Surrogate-model predictions

[ML-estimated HSE06] monoclinic HfO2 [P21/c], Sr atom occupying a Hf site beside Se in place of one O atom: binding energy for Se_O(+2) + Sr_Hf(-2) → Se_O–Sr_Hf(0) = 1.71 eV
[ML-HSE06] silicon, interstitial F next to interstitial Na (remark: shallow levels aren't counted): +2/0 thermodynamic level below the CBM = 0.82 eV
[estimated HSE06] 4H-SiC, nearest-neighbour configuration of Ga at a site normally held by C and one C atom in an interstitial position: binding energy for Ga_C(0) + C_i(+1) → Ga_C–C_i(+1) = 2.28 eV
[ML-HSE06] alpha-Al2O3, substitutional Ga on the Al site immediately neighbouring the P-on-Al substitution: binding energy at E_F = the conduction band's bottom = -0.64 eV